aluminum(110) [Fm-3m] deposited on YCu5(0001) [P6/mmm] by ML-r2SCAN+rVV10 → ΔΦ (Al relative to YCu5) -0.3 eV
Pd3B(110) [Pnma] deposited on tetrapalladium sulfide (100) [P-421c] by ML-r2SCAN+rVV10 → ΔΦ (Pd3B relative to Pd4S) -0.1 eV
LuMg(110) [Pm-3m] deposited on HgIn(01-12) [R-3m] by ML-r2SCAN+rVV10 → ΔΦ (LuMg relative to HgIn) -0.2 eV
CoPt(100) [P4/mmm] deposited on zirconium silicon sulfide (001) [P4/nmm] by ML-r2SCAN+rVV10 → ΔΦ (CoPt relative to ZrSiS) -0.1 eV
yttrium disilicide (11-20) [P6/mmm] deposited on nickel monosilicide (001) [Pnma] by ML-r2SCAN+rVV10 → ΔΦ (YSi2 relative to NiSi) -0.8 eV
iridium(111) [Fm-3m] deposited on Pd7Se4(010) [P21212], fit 3 by ML-r2SCAN+rVV10 → ΔΦ (Ir relative to Pd7Se4) 0.6 eV
YPt2(100) [Fd-3m] deposited on LaMg(100) [Pm-3m], fit 3 by ML-r2SCAN+rVV10 → ΔΦ (YPt2 relative to LaMg) 1.9 eV
Co2MnGe(110) [Fm-3m] deposited on Co2MnAl(110) [Fm-3m] by ML-r2SCAN+rVV10 → ΔΦ (Co2MnGe relative to Co2MnAl) -0.1 eV
P6/mmm SrAg5(0001) on P21/m Ir4Si5(001) by ML-r2SCAN+rVV10 → ΔΦ (SrAg5 relative to Ir4Si5) -0.6 eV
pentatitanium trisilicide (0001) [P63/mcm] deposited on iron palladium (101) [P4/mmm] by ML-r2SCAN+rVV10 → ΔΦ (Ti5Si3 relative to FePd) -1.4 eV
Fm-3m Ca(110) on Pnma PtSi(100) by ML-r2SCAN+rVV10 → ΔΦ (Ca relative to PtSi) -2.2 eV
beryllium(0001) [P63/mmc] deposited on titanium(10-11) [P63/mmc], fit 4 by ML-r2SCAN+rVV10 → ΔΦ (Be relative to Ti) 1.5 eV
Im-3m Li(100) on Pm-3m LaMg(110) by ML-r2SCAN+rVV10 → ΔΦ (Li relative to LaMg) -0.4 eV
Hf3Si2(110) [P4/mbm] deposited on NbPd3(112) [I4/mmm], fit 3 by ML-r2SCAN+rVV10 → ΔΦ (Hf3Si2 relative to NbPd3) -0.6 eV
tin(110) [I41/amd] deposited on copper(100) [Fm-3m] by ML-r2SCAN+rVV10 → ΔΦ (Sn relative to Cu) -0.1 eV
BaNb7O9(001) [P4/mmm] deposited on osmium(10-10) [P63/mmc], fit 2 by ML-r2SCAN+rVV10 → ΔΦ (BaNb7O9 relative to Os) -2.3 eV
nickel carbide (01-12) [R-3c] deposited on dihafnium silicide (101) [I4/mcm] by ML-r2SCAN+rVV10 → ΔΦ (Ni3C relative to Hf2Si) 1.2 eV
ditantalum boride (001) [I4/mcm] deposited on nickel monosilicide (111) [Pnma], fit 2 by ML-r2SCAN+rVV10 → ΔΦ (Ta2B relative to NiSi) 0.4 eV
CoPt(001) [P4/mmm] deposited on molybdenum(110) [Im-3m] by ML-r2SCAN+rVV10 → ΔΦ (CoPt relative to Mo) 0.2 eV
hafnium tritelluride (001) [P21/m] deposited on niobium nitride (10-11) [P-6m2], fit 2 by ML-r2SCAN+rVV10 → ΔΦ (HfTe3 relative to NbN) 1.2 eV
Ag3Sn(100) [Pmmn] deposited on Cr3C(010) [Pnma] by ML-r2SCAN+rVV10 → ΔΦ (Ag3Sn relative to Cr3C) -0.1 eV
LaZn(110) [Pm-3m] deposited on manganese antimonide (10-10) [P63/mmc] by ML-r2SCAN+rVV10 → ΔΦ (LaZn relative to MnSb) -1.6 eV
niobium diarsenide (10-1) [C2/m] deposited on tungsten carbide (10-11) [P-6m2] by ML-r2SCAN+rVV10 → ΔΦ (NbAs2 relative to WC) 0.8 eV
TmIn3(100) [Pm-3m] deposited on Ti2AlC(0001) [P63/mmc] by ML-r2SCAN+rVV10 → ΔΦ (TmIn3 relative to Ti2AlC) -0.7 eV
Fm-3m Ir(111) on P-3m1 Zr5Te6(11-20) by ML-r2SCAN+rVV10 → ΔΦ (Ir relative to Zr5Te6) 1.7 eV
calcium(111) [Fm-3m] deposited on LaZn(100) [Pm-3m] by ML-r2SCAN+rVV10 → ΔΦ (Ca relative to LaZn) -1.2 eV
vanadium(100) [Im-3m] deposited on palladium(110) [Fm-3m] by ML-r2SCAN+rVV10 → ΔΦ (V relative to Pd) -1.1 eV
Pm-3n V3Sn(100) on P4/mbm Nb3B2(100) by ML-r2SCAN+rVV10 → ΔΦ (V3Sn relative to Nb3B2) -0.1 eV
TbZn(100) [Pm-3m] deposited on niobium arsenide (001) [I41md], fit 2 by ML-r2SCAN+rVV10 → ΔΦ (TbZn relative to NbAs) -0.2 eV
molybdenum(111) [Im-3m] deposited on Pd2B(010) [Pnnm] by ML-r2SCAN+rVV10 → ΔΦ (Mo relative to Pd2B) -0.6 eV
divanadium carbide (110) [Pbcn] deposited on copper(100) [Fm-3m] by ML-r2SCAN+rVV10 → ΔΦ (V2C relative to Cu) -0.8 eV
TiIr3(110) [Pm-3m] deposited on copper dialuminide (110) [I4/mcm] by ML-r2SCAN+rVV10 → ΔΦ (TiIr3 relative to CuAl2) 0.3 eV